trigonal Li<sub>3</sub>Ca<sub>2</sub>PN<sub>4</sub> (P-3m1), point defect C<sub>N</sub> by ML-HSE (remark: further charges may be stable) → transition level ε(0/+) measured from the VBM 0.46 eV
Zr3TiO8 (I-42m), Nb on Ti's site by ML-HSE (remark: further charges may be stable) → transition level ε(0/+) measured from the VBM 4.09 eV
orthorhombic Mg<sub>2</sub>ZrO<sub>4</sub> (Pnma), point defect O<sub>i</sub> by ML-HSE (remark: further charges may be stable) → transition level ε(0/+) measured from the VBM 0.82 eV
CaZn14As18C2 (P1), Gd on Zn's site by ML-HSE (remark: further charges may be stable; 4f levels left out) → transition level ε(0/+) measured from the VBM 1.07 eV
tetragonal Al<sub>2</sub>CS (P-4m2), point defect B<sub>C</sub> by ML-HSE (remark: further charges may be stable) → transition level ε(0/+) measured from the VBM 0.45 eV
triclinic Tl<sub>3</sub>ScO<sub>6</sub> (P-1), point defect Tl<sub>Sc</sub> by ML-HSE (remark: further charges may be stable) → transition level ε(0/+) measured from the VBM 0.39 eV
CaGa2SiO6 (C2/c), interstitial Si by ML-HSE (remark: further charges may be stable) → transition level ε(0/+) measured from the VBM 4.35 eV
tetragonal Ga<sub>3</sub>AlP<sub>4</sub> (I-42m), point defect Ti<sub>Al</sub> by ML-HSE (remark: further charges may be stable) → transition level ε(0/+) measured from the VBM 0.78 eV